SrLa2F8 in No. 8 / ML-r2SCAN / hole mass 6.3 m_e
SnTe3O8 in No. 206 / ML-r²SCAN, averaged at 300 K, over all directions / mean hole mass 11.5 mₑ